Machine-learning estimates, not calculations

When the As-B pair (As_O–B_Zr) in m-ZrO2 is calculated with ML-HSE06 hybrid DFT, the binding energy (positive if they attract) (between neutral defects) is 3.88 eV.
When the Ag-Cl pair (Ag_Si–Cl_i) in Si is calculated with ML-predicted HSE06 hybrid DFT (remark: shallow levels aren't counted), the transition level below conduction band (+1/0) is 0.76 eV.
We ran estimated HSE06 hybrid DFT on the B-vacancy pair (B_Hf–Vac_O) in monoclinic HfO2 [P2_1/c, monoclinic] and found that its binding energy (positive if they attract) (Fermi level at the host's own trapped hole's level) is 0.74 eV.
We ran ML-HSE06 hybrid DFT on Sc on Si's site next to Sn on C's site in 4H-SiC [P63mc] and found that its binding energy (positive if they attract) (Fermi level at mid-gap) is 0.02 eV.
When B on Zn's site next to Re on Zn's site in wurtzite ZnO [P63mc] is calculated with ML-estimated HSE06 hybrid DFT (remark: shallow levels aren't counted), the transition level above valence band (+4/+3) is 0.83 eV.
We ran ML-estimated HSE06 hybrid DFT on Vac_C-mediated Mg_C diffusion in diamond-cubic C (charge state +2) and found that its migration barrier is 7.45 eV.
When B on Al's site next to Se on N's site in wurtzite AlN [P63mc] is calculated with surrogate HSE06 hybrid DFT, the binding energy (positive if they attract) (Fermi level at mid-gap) is 1.16 eV.
When the W-Li pair (W_Ga–Li_i) in GaAs is calculated with ML-predicted HSE06 hybrid DFT, the binding energy (positive if they attract) (W_Ga(+2) + Li_i(+1) → W_Ga–Li_i(+3)) is -0.54 eV.
We ran ML-estimated HSE06 hybrid DFT on the As-K pair (As_O–K_i) in quartz (SiO2) [P3_221, trigonal] and found that its binding energy (positive if they attract) (As_O(+2) + K_i(+1) → As_O–K_i(+3)) is -0.69 eV.
When the P-C pair (P_N–C_i) in GaN is calculated with ML-predicted HSE06 hybrid DFT (remark: shallow levels aren't counted), the transition level above valence band (+1/0) is 1.95 eV.
When the Be-Ge pair (Be_Al–Ge_Al) in alpha-Al2O3 is calculated with ML-HSE06 hybrid DFT, the binding energy (positive if they attract) (Be_Al(-1) + Ge_Al(-3) → Be_Al–Ge_Al(-4)) is -0.85 eV.
When Vac_P-mediated Br_P diffusion in GaP (charge state +3) is calculated with ML-r2SCAN meta-GGA, the migration barrier is 2.61 eV.
When the Cd-S pair (Cd_Ga–S_O) in monoclinic Ga2O3 is calculated with estimated HSE06 hybrid DFT, the binding energy (positive if they attract) (Cd_Ga(-1) + S_O(0) → Cd_Ga–S_O(-1)) is 0.09 eV.